La2ZnS4 (Pnma) by ML-DFT-r2SCAN -> r2SCAN-calculated ε_inf 5.43
(0001)-oriented Ti3O surface (R-3c) by ML-DFT-PBEsol -> work function 4.40 eV
HgxZn1−xTe (x = 0.6875)–CdxMg1−xTe (x = 0.5625) heterointerface, strained to Zn0.125Cd0.875Te (001) by ML-HSE06 + SOC (remark: this method failed a lab check) -> ΔEv (first layer relative to the second layer) 0.64 eV
amorphous N22Si49H29 at 2.268 g/cm³ by ML-r²SCAN+rVV10 (remark: a learned potential made the glass) -> E_form -0.30 eV atom⁻¹
Co5Cu3 (Cmmm) by ML-DFT-r2SCAN (remark: without LO-TO splitting) -> highest optical phonon frequency at Γ 295 cm^-1
Li3BS3 (Pnma), substitutional Si impurity at the B site (SiB) by ML-DFT-HSE06 (remark: further charges may be stable) -> transition level ε(+/0) measured from the VBM 2.04 eV
S18Sb56Se26 glass by ML-r²SCAN with HSE06's shift (remark: a learned potential made the glass; this method failed a lab check) -> predicted Tauc band gap 0.69 eV
Sc7Nb5Cu8O27 (P1) by ML-DFT-r2SCAN -> compression modulus 132 GPa
KRaAmWO6 (F-43m), Ra–K antisite pair, charge: 0 by ML-DFT-r2SCAN -> defect formation energy E_form of a closely spaced antisite pair 0.18 eV
(100)-oriented K2LiMgCl5 surface (Cmc2_1), from the bulk band edges by ML-r²SCAN+rVV10 -> ionization potential (IP) 6.92 eV
Ca2Hf7O16 (P-4b2), substitutional N impurity at the O site (NO) by ML-r²SCAN with HSE06 band edges (remark: further charges may be stable) -> transition level ε(0/−) measured from the VBM 1.85 eV
Gd24Ga8O47 (Pm) by ML-DFT-r2SCAN -> compression modulus 140 GPa
Ge0.56Lu0.23K0.21O1.57 glass by ML-r²SCAN+rVV10 (remark: a learned potential made the glass) -> material density 5.02 g/cm3
BaCu2O2 (I4/mmm) by ML-DFT-HSE06 -> predicted Eg 2.46 eV
amorphous Al45Zr42Si13 oxynitride with 12% N by ML-r²SCAN with HSE06's shift (remark: a learned potential made the glass; this method failed a lab check) -> predicted Tauc band gap 4.43 eV
Ca2Pd3RhSb4 (P-4m2) by ML-DFT-r2SCAN -> bare plasma frequency ωpl 4.14 eV
Cu5V2O10 (P-3m1) by ML-r²SCAN+U (remark: without LO-TO splitting) -> highest optical phonon frequency at Γ 923 cm^-1
Cd(0001)–ML GeS interface by ML-r²SCAN+rVV10 with HSE06 band edges (remark: this method failed a lab check) -> barrier height ΦBn 0.75 eV
stack of two Au2S monolayers by ML-r²SCAN+rVV10 (remark: this method failed a lab check) -> W_sep 0.357 J m⁻²
HfIr3(110) on top of Cu(110) by ML-r²SCAN+rVV10 (remark: this method failed a lab check) -> ideal work of separation 4.47 J m⁻²
a-SiO2/(Ga,Mo)Ox/a-HfO2 (Ga:Mo = 75:25 in the interlayer) by ML-DFT-r2SCAN (remark: a learned potential made the glass; this method failed a lab check; the HfO2 is largely crystalline) -> threshold voltage shift 0.092 V
In0.9375Ga0.0625As/Al0.9375Ga0.0625As0.0625Sb0.9375 on InP(110) by ML-HSE06 + SOC (remark: this method failed a lab check) -> ΔEc (second layer relative to the first layer) 0.85 eV
In0.1875Al0.0625Ga0.75As/Al0.75Ga0.25As on GaAs(001) by ML-HSE06 + SOC (remark: this method failed a lab check) -> ΔEv (first layer relative to the second layer) 0.47 eV
ZnVP2O7 (P2_1/c), temp. 300 K by ML-r²SCAN+U -> isotopically pure lattice thermal conductivity 3.7 W m-1 K-1